# Machine-learning estimates (not first-principles results)

Calculations on ordered Be$_3$Al$_{1.5}$In$_{0.5}$BiTe$_6$ (No. 1) with ML-r2SCAN yield a mean sound speed of 2.33 km/s.
Calculations on La$_4$CuAg$_3$Ir$_4$ (No. 129) with ML-r2SCAN yield a mean sound speed of 1.88 km/s.
Calculations on CuAu3Te4 (C2/m) with ML-r²SCAN+rVV10 yield a mean sound speed of 1.38 km/s.
With ML-r2SCAN, we obtain for In$_{15}$Co$_3$NiIr$_8$Pd$_5$ (No. 115) a mean sound speed of 2.28 km/s.
With ML-r2SCAN, we obtain for InPO4 (I41/amd) a mean sound speed of 4.15 km/s.
With ML-r2SCAN, we obtain for Ni$_5$Zn$_2$Sn (No. 139) a mean sound speed of 3.08 km/s.
Calculations on ScRu$_2$Sn (No. 225) with ML-r2SCAN yield a mean sound speed of 3.42 km/s.
With ML-r2SCAN, we obtain for IrRhAs$_2$ (No. 11) a mean sound speed of 2.84 km/s.